# Properties predicted by machine learning for known or invented materials (not first-principles results)

Compound, Functional, Remark, Result
Hf (0001) contact to single-layer BiOI, ML-r2SCAN+rVV10, -, rigid work of separation 1.00 J/m^2
Sb (01-12) contact to single-layer WSSe (S side down), ML-r2SCAN+rVV10, -, rigid work of separation 0.35 J/m^2
β-Al0.75Ga1.25O3/β-In0.25Ga1.75O3 on β-Al0.5Ga1.5O3(−201), an ML model of a dielectric-dependent hybrid with spin–orbit coupling, this method failed a lab check, ΔEv (β-Al0.75Ga1.25O3 relative to β-In0.25Ga1.75O3) -0.29 eV
amorphous lanthanum silicon magnesium oxynitride (La0.5Si0.39Mg0.11O0.476N0.776), ML-DFT-r2SCAN, a learned potential made the glass, low-frequency dielectric constant 20.4